Surrogate-model predictions

When Pm-3m LaPb3(110)/P-62m TaN(10-10) is calculated with ML-estimated r2SCAN+rVV10, the work of separation per unit area is 2.51 J m-2.
We ran ML-estimated r2SCAN+rVV10 on P63/mmc Cr2AlC(0001)/P-421m AgYTe2(101) (remark: this method failed a lab check: work of separation) and found that its work of separation per unit area is 2.19 J m-2.
When P63/mmc Be(0001)/P4/nmm BaZrN2(001) is calculated with ML-estimated r2SCAN+rVV10 (remark: this method failed a lab check: work of separation), the work of separation per unit area is 1.07 J m-2.
We ran ML-estimated r2SCAN+rVV10 on Fddd TiSi2(001)/F-43m CuI(111)A (remark: this method failed a lab check: work of separation) and found that its work of separation per unit area is 1.11 J m-2.
We ran ML-estimated r2SCAN+rVV10 on Pnma Ir3Si4(100)/Pnnm PtGe2(110) and found that its work of separation per unit area is 2.1 J m-2.
When Cmce Bi2TeO6(010) on Fm-3m CaO(100) is calculated with ML-estimated r2SCAN+rVV10, the work of separation per unit area is 1.06 J m-2.
When R-3m LiPb(11-20) on I41/amd CaCrO4(101) is calculated with ML-estimated r2SCAN+rVV10 (remark: this method failed a lab check: work of separation), the work of separation per unit area is 0.86 J m-2.
When P63/mmc Os(10-10)/I4/m Ti5Se4(110) is calculated with ML-estimated r2SCAN+rVV10, the work of separation per unit area is 2.51 J m-2.
When Fm-3m SnF3(110)/F-43m CdSe(110) is calculated with ML-estimated r2SCAN+rVV10, the work of separation per unit area is 0.33 J m-2.
We ran ML-estimated r2SCAN+rVV10 on R-3c InF3(10-11) on I4/mmm Ba2ZrS4(001) and found that its work of separation per unit area is 1.33 J m-2.
When Pm-3n W(111)/I41md NbAs(101) is calculated with ML-estimated r2SCAN+rVV10, the work of separation per unit area is 4.6 J m-2.
When I4/mmm WSi2(001)/Pbcn W2C(010) is calculated with ML-estimated r2SCAN+rVV10, the work of separation per unit area is 4.58 J m-2.
When Pm-3m ScRh3(111)/Fm-3m Pd(110) is calculated with ML-estimated r2SCAN+rVV10, the work of separation per unit area is 3.71 J m-2.
When Pm-3m LaSn3(111)/P63/mmc Mo2GaC(0001) is calculated with ML-estimated r2SCAN+rVV10, the work of separation per unit area is 3.35 J m-2.
When the InTaO4(010) (wolframite type)–La(001) interface is calculated with ML-estimated r2SCAN+rVV10 (remark: this method failed a lab check: a work of adhesion's change between two substrates), the interface separation energy is 2.79 J m-2.
When the V-ended V2AlC(0001) (211 MAX type)–Ta(110) interface is calculated with ML-estimated r2SCAN+rVV10 (remark: this method has passed no lab check, and failed one on pairs that react), the interface separation energy is 5.21 J m-2.
We ran ML-estimated r2SCAN+rVV10 on Fd-3m MgCu2(111)/I4/mcm Mo5Si3(110) and found that its work of separation per unit area is 3.51 J m-2.
We ran ML-estimated r2SCAN+rVV10 on Pm-3m Ni3Si(110)/I4/mmm Mn2Au(110) and found that its work of separation per unit area is 3.67 J m-2.
We ran ML-estimated r2SCAN+rVV10 on Fm-3m Co2FeAl(110)/Fm-3m MgO(100) (remark: this method failed a lab check: work of separation) and found that its work of separation per unit area is 0.81 J m-2.
We ran ML-estimated r2SCAN+rVV10 on Fm-3m PbSe(110)/Ama2 Sr2SnS4(100) and found that its work of separation per unit area is 0.65 J m-2.
When R-3m Y2C(10-14)/C2221 BaNb2O6(010) is calculated with ML-estimated r2SCAN+rVV10 (remark: this method failed a lab check: work of separation), the work of separation per unit area is 1.64 J m-2.
We ran ML-estimated r2SCAN+rVV10 on C2/m MnPS3(001)/F-43m ZnS(110) and found that its work of separation per unit area is 0.2 J m-2.
When R-3m Ba2NF(01-12)/Fm-3m MgO(100) is calculated with ML-estimated r2SCAN+rVV10, the work of separation per unit area is 0.22 J m-2.
When P63/mmc Mg(0001)/R-3m B13C2(0001) is calculated with ML-estimated r2SCAN+rVV10, the work of separation per unit area is 2.53 J m-2.